The reference value for the ML-estimated indentation hardness of Hf$_{0.02}$Si$_2$V$_{0.98}$ is 12.1 GPa.